Surrogate-model predictions

Within ML-predicted HSE06, the B-on-Hf substitution next to B on the Hf sublattice in monoclinic HfO2 (remark: shallow levels aren't counted) is found to have a thermodynamic charge transition level (+2/+1) from the valence band of 0.84 eV.
Within ML-HSE06, the Li_Zr substitutional defect paired with the Se-on-O substitution at nearest-neighbour distance in monoclinic ZrO2 [P21/c] (remark: shallow levels aren't counted) is found to have a ε(+1/-1) referenced to the valence band edge of 2.01 eV.